# Learned estimates of DFT results for real and hypothetical materials (not simulated directly)

Q: What does ML-r2SCAN+rVV10 shifted to the HSE06 gap give for C$_6$H$_{20}$N$_3$O$_8$P in P2$_1$?
A: The direct absorption at 589 nm is 0.0 per μm.

Task: estimate the ML-r2SCAN+rVV10 shifted to the HSE06 gap result for SbSeCl in Pnma.
Answer: direct absorption at 589 nm 0.0 per μm

Task: estimate the ML-r2SCAN+rVV10 shifted to the HSE06 gap result for C20F23N3O6S2 in P1.
Answer: direct absorption at 589 nm 0.0 per μm

Task: estimate the ML-r2SCAN shifted to the HSE06 gap result for TlWSbO$_6$ in Ima2.
Answer: direct absorption at 589 nm 0.0 per μm

Q: What does ML-r2SCAN+U shifted to the HSE06 gap give for Rb$_2$ThAt$_5$F in Cm?
A: The direct absorption at 589 nm is 0.0 per μm.

Q: What does ML-r2SCAN shifted to the HSE06 gap give for BaVO$_2$(SbO$_4$) in P2$_1$/c?
A: The direct absorption at 589 nm is 0.0 per μm.

Task: estimate the ML-r2SCAN+U shifted to the HSE06 gap result for BiFeAl2O6 in R3.
Answer: direct absorption at 589 nm 0.0 per μm

Q: What does ML-r2SCAN shifted to the HSE06 gap give for CaPuV$_2$O$_8$ in Pm?
A: The direct absorption at 589 nm is 0.0 per μm.

Q: What does ML-r2SCAN shifted to the HSE06 gap give for Mg$_2$OS in Cmc2$_1$?
A: The direct absorption at 589 nm is 0.0 per μm.

Q: What does ML-r2SCAN shifted to the HSE06 gap give for Ca2SnO3F2 in Pnma?
A: The direct absorption at 589 nm is 0.0 per μm.

Task: estimate the ML-r2SCAN+U shifted to the HSE06 gap result for MgMnCr4O8 in Cm.
Answer: direct absorption at 589 nm 0.0 per μm

Q: What does ML-r2SCAN+rVV10 shifted to the HSE06 gap give for BaGeO$_2$ in Pnma?
A: The direct absorption at 589 nm is 0.0 per μm.

Q: What does ML-r2SCAN+rVV10 shifted to the HSE06 gap give for La$_2$CuInSe$_4$ in Cmcm?
A: The direct absorption at 589 nm is 2.3 per μm.

Task: estimate the ML-r2SCAN+rVV10 shifted to the HSE06 gap result for Si$_{14}$H$_{18}$N$_4$S$_3$ in P$\bar{1}$.
Answer: direct absorption at 589 nm 0.0 per μm

Q: What does ML-r2SCAN shifted to the HSE06 gap give for AgW$_3$O$_9$F in Cc?
A: The direct absorption at 589 nm is 0.0 per μm.

Task: estimate the ML-r2SCAN shifted to the HSE06 gap result for BaZn$_3$Sn$_4$O$_{12}$ in Im$\bar{3}$.
Answer: direct absorption at 589 nm 0.0 per μm

Q: What does ML-r2SCAN+U+rVV10 shifted to the HSE06 gap give for Sn$_2$CoF$_8$ in P$\bar{1}$?
A: The direct absorption at 589 nm is 0.0 per μm.

Q: What does ML-r2SCAN+rVV10 shifted to the HSE06 gap give for PbYMnBr$_6$ in P31m?
A: The direct absorption at 589 nm is 0.0 per μm.

Q: What does ML-r2SCAN+rVV10 shifted to the HSE06 gap give for KNbBr3Cl3 in R3m?
A: The direct absorption at 589 nm is 0.0 per μm.

Task: estimate the ML-r2SCAN+U shifted to the HSE06 gap result for CsCr$_3$Fe$_4$O$_{12}$F$_6$ in C2/c.
Answer: direct absorption at 589 nm 0.1 per μm

Q: What does ML-r2SCAN+rVV10 shifted to the HSE06 gap give for Rb$_2$MgScGeSe$_5$S$_3$ in P2/m?
A: The direct absorption at 589 nm is 0.2 per μm.

Task: estimate the ML-r2SCAN shifted to the HSE06 gap result for LiHfON in P4/mmm.
Answer: direct absorption at 589 nm 2.9 per μm

Task: estimate the ML-r2SCAN shifted to the HSE06 gap result for CaTaSiO$_4$N in C2/c.
Answer: direct absorption at 589 nm 0.0 per μm

Q: What does ML-r2SCAN shifted to the HSE06 gap give for NbO(PO4) in Pna21?
A: The direct absorption at 589 nm is 0.0 per μm.